- hexagonal CuS(0001) on orthorhombic antiperovskite Sr3SiO(010), coincidence cell 3: ML-r²SCAN+rVV10 (remark: this method failed a lab check) work of interfacial separation 1.67 J/m^2
- orthorhombic Ga3BiP3H3 (space group Cmc2_1): ML-HSEsol static εr 12.3
- trigonal LiAgTcCl6 (space group P-31c): ML-HSE estimated E_gap 2.47 eV
- rhombohedral As(0001) on SiO2(100) (P4_12_12): ML-r²SCAN+rVV10 (remark: this method failed a lab check) work of interfacial separation 1.04 J/m^2
- tetragonal Sr3GaS4Cl (space group P4_2/mmc): ML-HSE estimated E_gap 3.85 eV
- 65Al2O3–22La2O3–13Y2O3 glass (mol%): ML-r²SCAN (remark: a learned potential made the glass) static dielectric constant 13.5
- Se20Ga26Te54 glass: ML-r²SCAN (remark: a learned potential made the glass) static dielectric constant 19.6
- Pmn21 Cu2MgSiS4(110) on F-43m InP(110): ML-r²SCAN+rVV10 (remark: this method failed a lab check) work of interfacial separation 0.46 J/m^2